Values estimated by a neural network for materials that may not exist

When Cd$_{3}$Rh$_{2}$TeSe$_{12}$ (P2/m, No. 10) is calculated with ML-r2SCAN, the estimated minimum direct band gap is 0.59 eV.
When Ca$_{2}$MgAs$_{2}$ (Cmc2$_{1}$, No. 36) is calculated with ML-HSEsol, the estimated minimum direct band gap is 2.08 eV.
When CsRb$_{2}$F$_{3}$ (I4/mmm, No. 139) is calculated with ML-r2SCAN, the estimated minimum direct band gap is 6.22 eV.
We ran ML-r²SCAN+rVV10 on SbAsSe$_{4}$ (P2$_{1}$/c, No. 14) and found that its estimated minimum direct band gap is 1.21 eV.
When CsSSi$_{3}$P$_{4}$ (P2$_{1}$/m, No. 11) is calculated with ML-HSE06, the estimated minimum direct band gap is 2.30 eV.
When InAg3Sn2Te7 (R3) is calculated with ML-HSE06, the estimated minimum direct band gap is 0.84 eV.
When strontium manganese pyrophosphate (SrMnP$_{2}$O$_{7}$) (P-1, No. 2) is calculated with ML-r²SCAN+U, the estimated minimum direct band gap is 4.67 eV.
We ran ML-r²SCAN+rVV10 on Zn3Ge10Mo3F5 (C2/c) and found that its estimated minimum direct band gap is 0.58 eV.
When CaMgS$_{2}$ (Fm-3m, No. 225) is calculated with ML-HSEsol, the estimated minimum direct band gap is 4.12 eV.
We ran ML-HSE06 on LiAc(SeO$_{4}$)$_{2}$ (P-3, No. 147) and found that its estimated minimum direct band gap is 6.15 eV.
When RaTiO3 (R3m) is calculated with ML-HSEsol, the estimated minimum direct band gap is 4.29 eV.
When CaTi2WO8 (Cmmm) is calculated with ML-HSE06, the estimated minimum direct band gap is 3.19 eV.